Machine-learning estimates, not calculations

* GaN, Y–Ni defect pair (Y_Ga–Ni_i): ML-estimated HSE06 E_bind for EF at the CBM (energy released on pairing) 0.21 eV
* polar orthorhombic HfO2, Cd interstitial migration, neutral: ML-predicted r²SCAN migration barrier 1.36 eV
* SiO2 in P3221, S migration by the interstitial mechanism, α-quartz, charge +2: estimated r²SCAN migration barrier 0.95 eV
* sapphire (Al2O3), Sn–vacancy defect pair (Sn_Al–V_O): estimated HSE06 (remark: shallow levels aren't counted) (−2/−3) defect level above the top of the valence band 7.76 eV
* ZrO2 in P21/c, Nb migration by the interstitial mechanism, monoclinic, charge +3: estimated HSE06 migration barrier 2.44 eV
* 4H-SiC, S on the Si site neighboring vanadium on the Si site: ML-estimated HSE06 (remark: shallow levels aren't counted) acceptor ionization energy (0/−1) 2.69 eV